At the ML-r2SCAN level, Pd2 Rh2 Sc1 (No. 129) shows a solar-weighted absorptance of an optically thick sample of 34.4 %.

According to ML-r2SCAN, Ca3 Ga1 Pt2 Sc2 (No. 8) has a solar-weighted absorptance of an optically thick sample of 43.5 %.

At the ML-r2SCAN level, YTaZn7Ru2Rh3 (P4/mmm) shows a solar-weighted absorptance of an optically thick sample of 42.1 %.

According to ML-r2SCAN, Bi1 Pt1 S2 (No. 166) has a solar-weighted absorptance of an optically thick sample of 49.3 %.

According to ML-r2SCAN, Ca4Ga2Al (R-3m) has a solar-weighted absorptance of an optically thick sample of 41.1 %.

At the ML-r2SCAN level, In4 Pd1 Sn1 (No. 141) shows a solar-weighted absorptance of an optically thick sample of 23.9 %.

At the ML-r2SCAN level, B6 La3 Ru8 (No. 69) shows a solar-weighted absorptance of an optically thick sample of 43.0 %.

At the ML-r2SCAN level, Al3 Nb3 P1 (No. 227) shows a solar-weighted absorptance of an optically thick sample of 43.0 %.